Estimates for ideal, clean interfaces

estimated r2SCAN+rVV10 run on BaCO3(100) covered by FeAs2(010) finished: work of separation per unit area = 0.7 J m-2
estimated r2SCAN+rVV10 run on BaAg5(11-21) covered by TmAu(100) finished: work of separation per unit area = 2.16 J m-2
estimated r2SCAN+rVV10 run on Re(0001) on BaWO4(001) (scheelite structure) (remark: this method failed a lab check: a work of adhesion's change between two substrates) finished: interface separation energy = 0.77 J m-2
estimated r2SCAN+rVV10 run on Mo5Si3(100) covered by Al(111) finished: work of separation per unit area = 3.8 J m-2
estimated r2SCAN+rVV10 run on Nb3Si(100) covered by MoSi2(001) finished: work of separation per unit area = 3.9 J m-2
estimated r2SCAN+rVV10 run on Ba2PCl(10-14) covered by HfRu(100) (remark: this method failed a lab check: work of separation) finished: work of separation per unit area = 2.09 J m-2
estimated r2SCAN+rVV10 run on Bi12SiO20(110) covered by Ta(110) (remark: this method failed a lab check: work of separation) finished: work of separation per unit area = 3.72 J m-2
estimated r2SCAN+rVV10 run on Ta(110) in contact with VC(110) (remark: this method has passed no lab check, and failed one on pairs that react) finished: interface separation energy = 5.71 J m-2
estimated r2SCAN+rVV10 run on CdGeAs2(100) covered by TiGa3(112) (remark: this method failed a lab check: work of separation) finished: work of separation per unit area = 1.29 J m-2
estimated r2SCAN+rVV10 run on Si(111) covered by NbP(103) (remark: this method failed a lab check: work of separation) finished: work of separation per unit area = 2.22 J m-2
estimated r2SCAN+rVV10 run on Pb(001) in contact with TiAl-terminated Ti3AlC(001) (remark: this method has passed no lab check, and failed one on pairs that react) finished: interface separation energy = 1.6 J m-2
estimated r2SCAN+rVV10 run on rhombohedral MoS2(0001) covered by KTbS2(0001) finished: work of separation per unit area = 0.25 J m-2
estimated r2SCAN+rVV10 run on I4/mmm SrGa4(112) on I-4 Ni3P(100) finished: work of separation per unit area = 2.49 J m-2
estimated r2SCAN+rVV10 run on RuGe(110) covered by GaAs(110) finished: work of separation per unit area = 1.43 J m-2
estimated r2SCAN+rVV10 run on HfRu(110) covered by Ni3Se2(10-11) finished: work of separation per unit area = 2.61 J m-2
estimated r2SCAN+rVV10 run on Cd(0001) in contact with Mo-terminated Mo2B(001) (remark: this method has passed no lab check, and failed one on pairs that react) finished: interface separation energy = 2.66 J m-2
estimated r2SCAN+rVV10 run on Pb(111) in contact with GaPO4(01−12) (remark: this method failed a lab check: a work of adhesion's change between two substrates) finished: interface separation energy = 0.31 J m-2
estimated r2SCAN+rVV10 run on Pd3Te2(110) covered by Co2AlSi2(0001) finished: work of separation per unit area = 2.62 J m-2
estimated r2SCAN+rVV10 run on CoAl(110) in contact with NbN(110) (remark: this method has passed no lab check, and failed one on pairs that react) finished: interface separation energy = 3.35 J m-2
estimated r2SCAN+rVV10 run on SrCuAs(10-12) covered by Zr3Te(101) (remark: this method failed a lab check: work of separation) finished: work of separation per unit area = 1.72 J m-2
estimated r2SCAN+rVV10 run on Ibam SiSe2(010) on P42/mnm GeO2(101) finished: work of separation per unit area = 0.19 J m-2
estimated r2SCAN+rVV10 run on WO3(001) covered by PtGe2(010) (remark: this method failed a lab check: work of separation) finished: work of separation per unit area = 0.62 J m-2
estimated r2SCAN+rVV10 run on Ag(111) covered by Sc5Si3(10-10) finished: work of separation per unit area = 2.35 J m-2
estimated r2SCAN+rVV10 run on P63/mmc MoTe2(0001) on P63/m Ba4Ta2O9(0001) finished: work of separation per unit area = 0.27 J m-2